Estimates for ideal, clean interfaces

When a SrPd2(110)/orthorhombic CsPbBr3(010) junction is calculated with ML-r2SCAN+rVV10 (remark: this method failed a lab check: work of separation), the work of interfacial separation is 1.1 J m-2.

When Im-3m Cr(111) on P-3m1 MgI2(0001) is calculated with ML-r2SCAN+rVV10 (remark: this method failed a lab check: work of separation), the work of interfacial separation is 0.4 J m-2.